Surrogate-model predictions

[ML-estimated HSE06] monoclinic HfO2, Ti_Hf-W_Hf pair: binding energy (positive if they attract) (Ti_Hf(0) + W_Hf(0) → Ti_Hf–W_Hf(0)) = 0.12 eV
[surrogate HSE06] beta-Ga2O3 (C2/m), single Fe interstitial as a nearest neighbour of C on the O sublattice: energy lowering upon pairing, C_O(-1) + Fe_i(+1) → C_O–Fe_i(0) = 1.29 eV
[surrogate HSE06] 4H-SiC (P63mc), nearest-neighbor pair of Sn at a Si site and substitutional B on the Si sublattice: pair binding energy (B_Si(-1) + Sn_Si(0) → B_Si–Sn_Si(-1)) = 0.14 eV
[estimated HSE06] HfZrO4 (Pc), Mg on Zr's site next to W on Hf's site, an ordered alloy: reaction energy gain for Mg_Zr(-2) + W_Hf(+1) → Mg_Zr–W_Hf(-1) = 0.55 eV
[estimated HSE06] α-Al2O3 (R-3c), substitutional As on the Al sublattice next to a Ta_Al substitution: pair binding energy at total charge +4 = -1.56 eV
[ML-HSE06] wurtzite AlN (P63mc), Mn on the Al sublattice and Zn at a site normally held by Al on neighbouring sites: stabilization energy of the pair in Mn_Al(+1) + Zn_Al(-1) → Mn_Al–Zn_Al(0) = 0.71 eV
[surrogate HSE06] zinc-blende GaAs, interstitial Co atom as a nearest neighbour of the V_As defect: binding energy (positive if they attract) (Fermi level at mid-gap) = 0.99 eV
[ML-HSE06] monoclinic ZrO2, nearest-neighbor pair of substitutional Zn on the Zr sublattice and Fe substituting for Zr: pair binding energy at total charge -1 = 0.62 eV
[ML-predicted HSE06] wurtzite GaN, substitutional Cu on the Ga sublattice beside Al in place of one Ga atom: energy gain upon Al_Ga(0) + Cu_Ga(-1) → Al_Ga–Cu_Ga(-1) = 0.03 eV
[surrogate HSE06] diamond cubic Si (Fd-3m), Sn on Si's site next to interstitial Mn: binding energy (positive if they attract) (Fermi level at the conduction band's bottom) = 0.1 eV